Rough figures, taken from calculations and perturbed at random

According to approximate HSE06, the (Zr_{Hf} + Li_{i}) complex in m-hafnium oxide (remark: some electrons of Zr_Hf–Li_i(0) may be the host's own; some electrons of Zr_Hf–Li_i(-1) may be the host's own) has a charge-state transition level (0/-) under the CBM of 0.01 eV.
At the approximate HSE06 level, the (v_{Ge} + v_{O}) complex in alpha-quartz germanium dioxide (remark: the host may rearrange around v_Ge–v_O(-4); v_Ge–v_O(-4) may not be converged; v_Ge–v_O can rearrange into a lower defect) shows a charge-state transition level (2-/4-) under the CBM of 0.28 eV.
At the approximate HSE06 level, the (B_{Ga} + v_{Ga}) complex in wurtzite gallium nitride (remark: B_Ga–v_Ga can rearrange into a lower defect) shows a charge-state transition level (+/0) under the CBM of 2.34 eV.
According to approximate HSE06, the v_{S} defect in zinc-blende ZnS has a charge-state transition level (0/-) under the CBM of 0.09 eV.
According to approximate HSE06, the (H_{i} + H_{i}) complex in alpha-quartz silica (remark: H_i–H_i(+2) is lower with its parts further apart) has a charge-state transition level (2+/0) under the CBM of 5.1 eV.